Ge₀.₉₁Zn₀.₀₉O₁.₉₁ glass | ML-r²SCAN+rVV10 (remark: a learned potential made the glass) | Young's modulus: 44.9 GPa